Surrogate-model predictions for known or invented materials

ML-r2SCAN run on Ti4NbNiGe6 (space group P3m1) finished: elastic constant (C12) = 105 GPa